Estimates from a network trained on simulations for materials that may not exist

NaErO2 in C2/c, N on O's site
functional: ML-HSE06 hybrid DFT
remark: further charges may be stable; 4f levels left out
transition level above valence band (0/-1): 2.48 eV

amorphous hafnium zirconium zinc strontium oxide (Zr/(Hf+Zr+Zn+Sr) = 0.24, Zn/(Hf+Zr+Zn+Sr) = 0.2, Sr/(Hf+Zr+Zn+Sr) = 0.18)
functional: ML-r2SCAN meta-GGA
remark: a learned potential made the glass
static dielectric constant: 18.0

Ga3Bi/SiO2 gate stack
functional: ML-r2SCAN meta-GGA
remark: a learned potential made the glass
unrelaxed work of separation: 0.07 J/m²

Cd6 Mg2 O1 in Fm-3m, no. 225
functional: ML-r2SCAN+rVV10
estimated band gap: 0.00 eV

Hf0.8Zr0.2O1.22N0.52 on top of ML WSe2
functional: ML-r2SCAN with hybrid band edges
remark: a learned potential made the glass; this method failed a lab check
electron barrier: 1.11 eV

In0.1875Al0.0625Ga0.75As/Al0.25Ga0.75As0.8125Sb0.1875 heterostructure on GaAs(110)
functional: ML-HSE06+SOC
remark: this method failed a lab check
hole barrier from the first layer into the second: -0.12 eV

Au1 La2 Pt1 Sb2(01-14) in P-3m1, no. 164
functional: ML-RPBE
adsorption energy of H by RPBE: -0.41 eV

Cs1 Gd1 Mg1 S3 in Cmcm, no. 63
functional: ML-r2SCAN+rVV10
remark: without LO-TO splitting
highest zone-center phonon frequency: 392 cm⁻¹

Hf1 Ru5 Ti1 in Cm, no. 8
functional: ML-r2SCAN meta-GGA
estimated band gap: 0.00 eV

NiPb/ZrO2 gate stack, with 2 interfacial O atoms per nm²
functional: ML-r2SCAN meta-GGA
remark: a learned potential made the glass
unrelaxed work of separation: 1.01 J/m²

Cu5 La1 S8 Sb1 Sn2(31-1) in C2, no. 5
functional: ML-r2SCAN meta-GGA
surface energy: 0.37 J/m²

amorphous Ni44Hf31Ba25 oxide
functional: ML-r2SCAN+rVV10
remark: a learned potential made the glass
Young's modulus: 76 GPa

Co1 Fe6 Pt2 in I4/mmm, no. 139
functional: ML-r2SCAN meta-GGA
formation energy: -0.19 eV per atom

KCu2TaS4 in Ama2, (120) surface
functional: ML-r2SCAN meta-GGA
ionization potential: 4.64 eV

Mn2 P2 Se7 in P1, no. 1
functional: ML-r2SCAN meta-GGA
formation energy: -0.44 eV per atom

La2 Se3(100) in Fddd, no. 70
functional: an ML model of the study of adsorption in HSE06+D4 (starting from r2SCAN+rVV10's structures)
adsorption energy of O by HSE06+D4: 0.99 eV

Ba3 F1 O12 Ta4 in Im-3m, no. 229
functional: ML-r2SCAN meta-GGA
estimated band gap: 0.00 eV

crystalline AuMo on amorphous HfSiO4
functional: ML-r2SCAN meta-GGA
remark: a learned potential made the glass
unrelaxed work of separation: 1.11 J/m²

Au2 Ba1 Pt8 Rh2 Si3 Y1 in P-3m1, no. 164
functional: ML-r2SCAN meta-GGA
formation energy: -0.74 eV per atom

Mo3Pt on amorphous SiO2
functional: ML-r2SCAN meta-GGA
remark: a learned potential made the glass
unrelaxed work of separation: 1.34 J/m²

Cu6 Ge5 O18 S1(10-1) in P1, no. 1, from the bulk band edges
functional: ML-r2SCAN+U
ionization potential: 6.85 eV

Ag3 Cr1 F7 in Cmmm, no. 65
functional: ML-r2SCAN+U+rVV10
formation energy: -1.88 eV per atom

Rb3BeF5 in I4/mcm
functional: ML-r2SCAN meta-GGA
formation energy: -3.22 eV per atom

Ti3GeC4 in Pm-3m
functional: ML-r2SCAN meta-GGA
mean linear thermal expansion at 300 K: 7.7 ppm/K

La1 Si8 Sr3 in P-4m2, no. 115, single Si ↔ La site swap, charge: 0
functional: ML-r2SCAN meta-GGA
energy to exchange two nearby atoms: 3.49 eV

amorphous Sb23Na24Se53
functional: ML-r2SCAN+rVV10
remark: a learned potential made the glass
density: 4.73 g/cm³

Fe3Co3Si2B in P-62m
functional: ML-r2SCAN meta-GGA
bulk modulus: 211 GPa

Y2Si3Ru in P63/mmc
functional: ML-r2SCAN meta-GGA
plasma frequency: 2.66 eV

Co2 Cr1 F19 Sn2 in P1, no. 1
functional: ML-r2SCAN+U
mean electron effective mass: 22.4 electron masses

As2 Ge2 O12 Sr5 in P2_12_12, no. 18
functional: ML-r2SCAN meta-GGA
estimated band gap: 3.85 eV

Ag3 Ge2 in Pmma, no. 51
functional: ML-DFT (PBEsol)
estimated band gap: 0.00 eV

CuN2O4 in P42/mbc, (110) surface
functional: an ML model of the study of adsorption in HSE06 (starting from r2SCAN's structures)
adsorption energy of N by HSE06: 3.24 eV